{"compound": "rhombohedral ZrMn₃Zn₁₁BIr₃", "space_group": "R-3, rhombohedral", "system": "(01-12) surface", "method": "ML-r2SCAN+rVV10", "work function [eV]": 4.32}
{"compound": "Nb(110) on B2O3(01−11) (trigonal boria structure)", "method": "ML-r2SCAN+rVV10 with HSE06 band edges", "electron barrier [eV]": 3.16}